ML estimates.

1. largely disordered Zn₃Ir in contact with HfO₂: ML-r²SCAN (remark: a learned potential made the glass) unrelaxed Wad 1.57 J m-2
2. Sr₂Y₃Si₅ (1 3 0) [Cmcm]: ML-r²SCAN WF 3.25 eV
3. CsIn₄As₃S₂ [P-4m2]: ML-r2SCAN+rVV10 bulk modulus 43.5 GPa
4. 4H-SiC/Ga₀.₈Ge₀.₂O₁.₃₇N₀.₁₅ interface: ML-r2SCAN with hybrid band edges (remark: a learned potential made the glass; this method failed a lab check) conduction band discontinuity (Ga₀.₈Ge₀.₂O₁.₃₇N₀.₁₅ minus 4H-SiC) -0.89 eV